Approximate values from a learned model:

VRb2CsTe4 (Pnma, No. 62) / ML-r2SCAN+rVV10 / conduction-band effective mass 2.37 m0
SrNiLiO4 (P21, No. 4) / ML-r2SCAN / estimated bandgap energy 0.84 eV